Estimates, from a fitted model

RT ML-estimated v_L of As5 Ge3 Ni6: 4.99 km/s

Ba2 Fe1 O5 Sc1 (#46) is characterized by an ML-estimated highest optical phonon frequency of 92.2 meV.

entry: LiSb | ML-estimated Debye temperature Θ_D | 200 K

RT ML-estimated band gap of Cs5 Cu1 Se27 Ti6: 0.67 electron volts

Importantly, the ML-estimated highest zone-center phonon frequency of Ba2 Cd1 O6 Se1 is 730 cm⁻¹.

One useful number: Ba1 F18 Li4 Mn2 Mo1 has an ML-estimated energy of formation of -3.03 eV/atom.

Summary
V0.6Nb2.4In0.539Te4
ML-estimated Debye temperature Θ_D: 170 kelvins

The ML-estimated point of fusion characteristic of Ru7 Zr3 is 2100 K.

Worth remembering: Re1 Te2 has an ML-estimated Debye characteristic temperature of 159 kelvins.

Yes — the room-temperature ML-estimated lattice constant a of B1 Ce1 H3 [#221] is 4.82 Å.

Does anyone have the ML-estimated bulk modulus of Nd1 S1 Sn1 handy?
It's 65 GPa.

ML-estimated mean atomic volume (Pd1 Sb5): 25.7 Å³ per atom